Surrogate-model predictions

According to ML-HSE06, As on O's site next to P on Si's site in alpha-quartz SiO2 in P3221 has a binding energy of the complex (positive = bound) for As_O⁻ + P_Si⁻ ⇌ (As_O–P_Si)²⁻ of 0.9 eV.
At the ML-estimated HSE06 level, interstitial Be next to interstitial Ni in monoclinic HfO2 in P21/c shows a binding energy of the complex (positive = bound) for Beᵢ²⁺ + Niᵢ²⁺ ⇌ (Beᵢ–Niᵢ)⁴⁺ of -0.77 eV.
At the ML-predicted HSE06 level, an In_Zr-Y_Hf pair in ordered Hf₀.₅Zr₀.₅O₂ in Pc, no. 7 (long-range-ordered alloy) shows a binding energy of the complex (positive = bound) for Fermi level at the host's own trapped hole's level of 0.68 eV.
According to estimated HSE06, a Clᵢ-Hᵢ pair in elemental silicon (Si) has a binding energy of the complex (positive = bound) for neutral defects of 2.15 eV.
At the ML-HSE06 level, a S_O-Cuᵢ pair in alpha-aluminium oxide in R3̄c, no. 167 shows a binding energy of the complex (positive = bound) for S_O⁰ + Cuᵢ⁺ ⇌ (S_O–Cuᵢ)⁺ of 0.58 eV.
At the surrogate HSE06 level, a P_Si-Sb_C pair in 4H-carborundum shows a binding energy of the complex (positive = bound) for Fermi level in the middle of the gap of -0.27 eV.
According to surrogate HSE06, a Mo_Ga-Re_Ga pair in β-gallia has a binding energy of the complex (positive = bound) for Fermi level at the host's own trapped hole's level of -3.72 eV.
At the surrogate HSE06 level, B on N's site next to Zn on B's site in h-BN shows a binding energy of the complex (positive = bound) for B_N⁻ + Zn_B⁻ ⇌ (B_N–Zn_B)²⁻ of -0.74 eV.
At the ML-predicted HSE06 level, a Mg_Ge-O_Ge pair in hexagonal germanium oxide shows a binding energy of the complex (positive = bound) for Mg_Ge²⁻ + O_Ge⁰ ⇌ (Mg_Ge–O_Ge)²⁻ of 1.32 eV.
At the ML-predicted HSE06 level, an Al_Ga-Ba_Ga pair in gallium(III) nitride (GaN) shows a binding energy of the complex (positive = bound) for Al_Ga⁰ + Ba_Ga⁰ ⇌ (Al_Ga–Ba_Ga)⁰ of 0.21 eV.